Neural-network predictions for known or invented materials (not calculations):

formula  space group  method  remark  result
TiNi$_4$Sn$_4$  I4/mmm, tetragonal  ML-r²SCAN  -  lowest free-carrier plasma energy 3.22 eV
MnIr6Cu  Fm-3m  ML-r²SCAN  -  VLT (10 nm film) 12.1 %
Cu$_4$TeSe$_2$S  I$\bar{4}$, tetragonal  ML-r²SCAN  -  ε$_2$ at 0.75 eV excluding the intraband (Drude) term 25.9
SrZrIr2Al  P6_3/m, hexagonal  ML-r²SCAN  -  R(550 nm) 47.6 %
AuMnAs$_2$  P6$_3$/mmc, hexagonal  ML-r²SCAN  -  ε$_2$ at 0.5 eV excluding the intraband (Drude) term 33.4
SrZrIr2Ge4  Amm2, orthorhombic  ML-r²SCAN  -  elastic constant C$_{12}$ 89 GPa
YAl$_5$Ag$_6$GeRu  I4/mmm, tetragonal  ML-r²SCAN  probably metallic, and in good metals electrons carry most of the heat  minimum lattice thermal conductivity κ$_{min}$ 0.817 W/m-K
TiMoRu2  Fm-3m  ML-r²SCAN  -  universal anisotropy index A^U 0.205